Rough figures, taken from calculations and perturbed at random.

In approximate hybrid DFT (HSE06), the E_b (neutral pair from neutral constituents, energy cost of separating the pair) associated with Al on Mg's site next to Ga on Mg's site in MgO (Fm-3m) is about 2.00 eV.
For a pair made of a vacant O site and a P-for-Si substitution in alpha-quartz silica (P3₂21), the approximate hybrid DFT (HSE06) E_b (neutral pair from neutral constituents, energy cost of separating the pair) is about 1.44 eV.
Approximate hybrid DFT (HSE06) | a pair made of a vacant Ga site and a C-for-Ga substitution in wurtzite gallium nitride (P6₃mc) | E_b (neutral pair from neutral constituents, energy cost of separating the pair) | 3.52 eV
The E_b (neutral pair from neutral constituents, energy cost of separating the pair) obtained with approximate hybrid DFT (HSE06) for a pair made of a Se-for-P substitution and a Mg-for-In substitution in cubic indium phosphide (F4̄3m) is about 2.1 eV.
Checked the approximate hybrid DFT (HSE06) E_b (neutral pair from neutral constituents, energy cost of separating the pair) for a pair made of an O self-interstitial and a C-for-Al substitution in α-alumina and got 2.82 eV.
[approximate hybrid DFT (HSE06)] The E_b (neutral pair from neutral constituents, energy cost of separating the pair) for a pair made of a Hf-for-Al substitution and a Ca-for-Al substitution in corundum (alumina) is about 6.32 eV.
In approximate hybrid DFT (HSE06), the E_b (neutral pair from neutral constituents, energy cost of separating the pair) associated with a pair made of a Ga self-interstitial and a P-for-N substitution in wurtzite gallium nitride (P6₃mc) is about 0.70 eV.
Here the E_b (neutral pair from neutral constituents, energy cost of separating the pair) for Sn on Ge's site next to interstitial H in diamond-cubic Ge (Fd-3m) is given by approximate hybrid DFT (HSE06) as about 0.43 eV.
The table lists the approximate hybrid DFT (HSE06) E_b (neutral pair from neutral constituents, energy cost of separating the pair) for a pair made of a N-for-O substitution and a N-for-O substitution in rock-salt magnesium oxide as 0.02 eV.
With exchange and correlation described by approximate hybrid DFT (HSE06), the E_b (neutral pair from neutral constituents, energy cost of separating the pair) for a pair made of a vacant Zn site and a vacant Se site in zinc-blende ZnSe (F4̄3m) is about 3.52 eV.
The E_b (neutral pair from neutral constituents, energy cost of separating the pair) obtained with approximate hybrid DFT (HSE06) for a pair made of a Sn-for-Ga substitution and Ga on the Zn site in IGZO (InGaZnO₄) (P2/m, chemically ordered alloy) is about -0.06 eV.
[approximate hybrid DFT (HSE06)] The E_b (neutral pair from neutral constituents, energy cost of separating the pair) for Na on Ca's site next to Y on Ca's site in CaF2 (Fm-3m) is about 8.1 eV.
Approximate hybrid DFT (HSE06) E_b (neutral pair from neutral constituents, energy cost of separating the pair) for a pair made of a vacant Al site and a Si-for-Al substitution in theta-alumina (remark: the host may rearrange around Si_Al–v_Al(0)): 5.84 eV.
According to approximate hybrid DFT (HSE06), the E_b (neutral pair from neutral constituents, energy cost of separating the pair) for a pair made of a vacant O site and a vacant O site in bixbyite indium oxide equals 0.6 eV.
Modelling a pair made of a Mn-for-Ga substitution and a C-for-Ga substitution in α-gallium nitride with approximate hybrid DFT (HSE06), one finds that the E_b (neutral pair from neutral constituents, energy cost of separating the pair) is about 2.62 eV.
This section concerns P on Si's site next to Sb on Si's site in zinc-blende SiGe (F-43m, an ordered alloy) (remark: P_Si(+1) can rearrange into a lower defect), whose E_b (neutral pair from neutral constituents, energy cost of separating the pair) in approximate hybrid DFT (HSE06) is -0.12 eV.
For a pair made of a Be-for-Ga substitution and a B-for-Ga substitution in wurtzite gallium nitride, the E_b (neutral pair from neutral constituents, energy cost of separating the pair) expected from approximate hybrid DFT (HSE06) is 0.6 eV.
According to approximate hybrid DFT (HSE06), the E_b (neutral pair from neutral constituents, energy cost of separating the pair) for a pair made of a vacant Sb site and a Zn-for-Ga substitution in zinc-blende gallium antimonide (F4̄3m) (remark: v_Sb can rearrange into a lower defect) equals 0.87 eV.
